According to ML-r2SCAN+U, Nb2Sn5O7 [P6/mmm, No. 191] has a L* (CIELAB colour) of 83.6.
At the ML-r²SCAN level, La3Ge4 [Cmcm, No. 63] shows a L* (CIELAB colour) of 75.7.
At the ML-r²SCAN level, CrFeNi6 [P4/mmm, No. 123] shows a L* (CIELAB colour) of 86.1.
At the ML-r²SCAN level, HfPtZn2 [P1] shows a L* (CIELAB colour) of 77.4.
At the ML-r²SCAN level, In4Ni3Pd4Ru3 [C2/m] shows a L* (CIELAB colour) of 82.3.
At the ML-r²SCAN level, Ta2Se [C2/m, No. 12] shows a L* (CIELAB colour) of 75.9.
At the ML-r²SCAN level, FeCoRhZn [F-43m] shows a L* (CIELAB colour) of 84.0.
According to ML-r²SCAN, SrIrCuAl5 [Imm2, No. 44] has a L* (CIELAB colour) of 79.0.
At the ML-r²SCAN level, Ba10Sr5Sb6Pd6Pt6 [I4/mmm, No. 139] shows a L* (CIELAB colour) of 69.4.
At the ML-r²SCAN level, Zr8Ru [I4/mmm] shows a L* (CIELAB colour) of 79.5.
According to ML-r²SCAN, YPd2Ga [Pnma, No. 62] has a L* (CIELAB colour) of 78.1.
According to ML-r²SCAN, Ba6Ta15Al4Ge8 [Immm, No. 71] has a L* (CIELAB colour) of 73.4.